# Estimates from a network trained on simulations for real and hypothetical materials

PtSr$_{5}$Se$_{4}$ (space group I4/mmm), evaluated at temperature T = 300 K; ML-r²SCAN+rVV10; lattice thermal conductivity without isotope scattering: 6.7 W/(m·K)
NbKTe$_{2}$ (space group P6$_{3}$/mmc), temperature: 300; ML-r2SCAN; Tr(κ$_{L}$)/3 of the isotopically pure material at 300 K (BTE, r2SCAN functional): 4.6 W/(m·K)
Zn2OTe (space group Pmmn); ML-r2SCAN; Tr(κ$_{L}$)/3 of the isotopically pure material at 300 K (BTE, r2SCAN functional): 2.63 W/(m·K)
Ga$_{2}$Mg$_{2}$PN$_{5}$ (space group Pc); ML-r2SCAN; Tr(κ$_{L}$)/3 of the isotopically pure material at 300 K (BTE, r2SCAN functional): 47 W/(m·K)
BiMgAgSe$_{3}$ (space group C222$_{1}$), temperature: 300; ML-r2SCAN; Tr(κ$_{L}$)/3 of the isotopically pure material at 300 K (BTE, r2SCAN functional): 0.48 W/(m·K)
In$_{5}$La$_{3}$O$_{12}$ (space group Pm), evaluated at temperature T = 300 K; ML-r2SCAN; lattice thermal conductivity without isotope scattering: 3.9 W/(m·K)
HgK$_{2}$Na$_{2}$Sb$_{2}$ (space group R$\bar{3}$m), evaluated at temperature T = 300 K; ML-r²SCAN+rVV10; lattice thermal conductivity without isotope scattering: 1.18 W/(m·K)
HfAuNaO$_{3}$ (space group P2/m); ML-r2SCAN; Tr(κ$_{L}$)/3 of the isotopically pure material at 300 K (BTE, r2SCAN functional): 6.0 W/(m·K)